Surrogate-model predictions

{"formula": "InSe (0001) [P6_3/mmc] grown on InS (101)", "xc": "ML-r2SCAN+rVV10", "work of separation [J/m²]": 0.28}
{"formula": "ThNi2 (10-11) grown on HfRu (111)", "xc": "ML-r2SCAN+rVV10", "work of separation [J/m²]": 4.08}
{"formula": "TiAl (101) grown on LaGaO3 (100)", "xc": "ML-r2SCAN+rVV10", "remark": "this method failed a lab check: work of separation", "work of separation [J/m²]": 2.4}
{"formula": "LaH2 (110) grown on Zr (0001)", "xc": "ML-r2SCAN+rVV10", "work of separation [J/m²]": 1.84}
{"formula": "Sr2Ge (001) grown on MgTiO3 (01-12)", "xc": "ML-r2SCAN+rVV10", "work of separation [J/m²]": 1.05}
{"formula": "TeO2 (100) grown on Ca2Ge (001)", "xc": "ML-r2SCAN+rVV10", "work of separation [J/m²]": 2.6}
{"formula": "AlSb (111)B grown on PbSe (111)", "xc": "ML-r2SCAN+rVV10", "work of separation [J/m²]": 1.08}
{"formula": "Ru2Si (010) grown on ZnPtF6 (01-12)", "xc": "ML-r2SCAN+rVV10", "remark": "this method failed a lab check: work of separation", "work of separation [J/m²]": 1.22}
{"formula": "AlB2-type YSi2 (10-10) grown on NiB (111)", "xc": "ML-r2SCAN+rVV10", "work of separation [J/m²]": 2.2}
{"formula": "Fm-3m NdTe(100) on Pnma GeS(100)", "xc": "ML-r2SCAN+rVV10", "remark": "this method failed a lab check: work of separation", "work of separation [J/m²]": 0.74}
{"formula": "CuPd(110) on TiN(001) (rock salt structure)", "xc": "ML-r2SCAN+rVV10", "remark": "this method has passed no lab check, and failed one on pairs that react", "work of separation [J/m²]": 2.22}
{"formula": "Ti2N (210) grown on ScS (100)", "xc": "ML-r2SCAN+rVV10", "work of separation [J/m²]": 1.79}